Machine-learning estimates, not calculations

P63/mmc Zr(0001) on Fd-3m ScNi2(111) | ML-r²SCAN+rVV10 | ideal work of separation: 4.38 J m⁻²
Sr(111)/B-ended VB₂(0001) | ML-r²SCAN+rVV10 (remark: this method has passed no lab check, and failed one on pairs that react) | ideal work of separation: 2.94 J m⁻²
Co₂MnSi(211) [Fm3̄m]/Ta₂Ni(211) [I4/mcm] interface | ML-r²SCAN+rVV10 | ideal work of separation: 4.88 J m⁻²
I4/mcm Ta2Ni(110) on F-43m GaSb(111)A | ML-r²SCAN+rVV10 (remark: this method failed a lab check: work of separation) | ideal work of separation: 3.18 J m⁻²
Co(100) [Fm3̄m]/SiS₂(010) [Ibam] interface | ML-r²SCAN+rVV10 (remark: this method failed a lab check: work of separation) | ideal work of separation: 1.99 J m⁻²
LaPt₂(111) [Fd3̄m]/Bi₂Te₂Se(0001) [R3̄m] interface | ML-r²SCAN+rVV10 (remark: this method failed a lab check: work of separation) | ideal work of separation: 1.42 J m⁻²
LuNiSb(100) [F4̄3m]/GeTe(110) [Fm3̄m] interface | ML-r²SCAN+rVV10 | ideal work of separation: 1.54 J m⁻²
CdP₂(100) [Pna2₁]/SrO(100) [Fm3̄m] interface | ML-r²SCAN+rVV10 | ideal work of separation: 0.74 J m⁻²
Sn(110) [I4₁/amd]/Rh₂S₃(001) [Pbcn] interface | ML-r²SCAN+rVV10 (remark: this method failed a lab check: work of separation) | ideal work of separation: 1.67 J m⁻²
ZrS₂(0001) [P3̄m1]/Cs₂PtCl₆(111) [Fm3̄m] interface | ML-r²SCAN+rVV10 | ideal work of separation: 0.22 J m⁻²
PrMg(110) [Pm3̄m]/Sb₂S₃(101) [Pnma] interface | ML-r²SCAN+rVV10 (remark: this method failed a lab check: work of separation) | ideal work of separation: 2.31 J m⁻²
Ra(110) [Im3̄m]/LaAlO₃(112̄0) [R3̄c] interface | ML-r²SCAN+rVV10 (remark: this method failed a lab check: work of separation) | ideal work of separation: 0.89 J m⁻²
Pnma ZrPtGe(001) on Cmcm YSi(010) | ML-r²SCAN+rVV10 | ideal work of separation: 3.21 J m⁻²
Zn(0001) on SrVO3(110) (cubic perovskite structure) | ML-r²SCAN+rVV10 (remark: this method has passed no lab check, and failed one on pairs that react) | ideal work of separation: 0.69 J m⁻²
DyH₂(110) [Fm3̄m]/Pb(111) [Fm3̄m] interface | ML-r²SCAN+rVV10 | ideal work of separation: 0.92 J m⁻²
HgCdTe₂(001) [P4̄m2] [zincblende (100)]/GeTe(100) [Fm3̄m] interface | ML-r²SCAN+rVV10 | ideal work of separation: 0.29 J m⁻²
Pm-3m ZrRh3(100) on P213 PtAl(110) | ML-r²SCAN+rVV10 | ideal work of separation: 3.93 J m⁻²
P-6m2 WN(10-10) on Fm-3m CaF2(111) | ML-r²SCAN+rVV10 (remark: this method failed a lab check: work of separation) | ideal work of separation: 0.41 J m⁻²
NbRh₃(110) [Pm3̄m]/MgPd(110) [Pm3̄m] interface | ML-r²SCAN+rVV10 | ideal work of separation: 3.26 J m⁻²
YSi(010) [Cmcm]/YbSi₂(101̄1) [P6/mmm] interface | ML-r²SCAN+rVV10 | ideal work of separation: 1.8 J m⁻²
AgMg(110)/polar orthorhombic hafnia-structured HfO₂(110) | ML-r²SCAN+rVV10 (remark: this method failed a lab check: a work of adhesion's change between two substrates) | ideal work of separation: 1.43 J m⁻²
CoB(001) [Pnma]/Ni(100) [Fm3̄m] interface | ML-r²SCAN+rVV10 | ideal work of separation: 4.46 J m⁻²
Fd-3m YPt2(100) on Fm-3m ScS(100) | ML-r²SCAN+rVV10 | ideal work of separation: 1.94 J m⁻²
ZrMo₂(110) [Fd3̄m]/ZrN(100) [Fm3̄m] interface | ML-r²SCAN+rVV10 | ideal work of separation: 2.91 J m⁻²
P213 RhSi(110) on I222 Ag2BaSnS4(001) | ML-r²SCAN+rVV10 (remark: this method failed a lab check: work of separation) | ideal work of separation: 0.97 J m⁻²
TlBr(110) [Pm3̄m]/Sr₂NBr(101̄4) [R3̄m] interface | ML-r²SCAN+rVV10 | ideal work of separation: 0.66 J m⁻²
Pt(001)/HfGeO₄(001) | ML-r²SCAN+rVV10 (remark: this method failed a lab check: a work of adhesion's change between two substrates) | ideal work of separation: 0.95 J m⁻²
Zr₂Ni(211) [I4/mcm]/RbDyS₂(0001) [R3̄m] interface | ML-r²SCAN+rVV10 (remark: this method failed a lab check: work of separation) | ideal work of separation: 0.31 J m⁻²
YSi(001) [Cmcm]/La₂O₂Te(101) [I4/mmm] interface | ML-r²SCAN+rVV10 (remark: this method failed a lab check: work of separation) | ideal work of separation: 1 J m⁻²
Ce(001)/VN(001) | ML-r²SCAN+rVV10 (remark: this method has passed no lab check, and failed one on pairs that react) | ideal work of separation: 2.51 J m⁻²
Fm-3m K2PtCl6(111) on P63mc PbI2(0001) [4H polytype] | ML-r²SCAN+rVV10 | ideal work of separation: 0.17 J m⁻²
Im-3m W(100) on Cc Ga2S3(010) | ML-r²SCAN+rVV10 (remark: this method failed a lab check: work of separation) | ideal work of separation: 2.28 J m⁻²